# Surrogate-model predictions for materials that may not exist

With ML-r²SCAN+rVV10, we obtain for 1L-phosphorene contacted by ZrSiSe an unrelaxed work of adhesion of 0.30 J m⁻².
Calculations on the Pb_{Bi} defect in AgBiS2 (R-3m) with ML-HSE06 (remark: further charges may be stable) yield a (0/−) charge transition level above the VBM of 0.00 eV.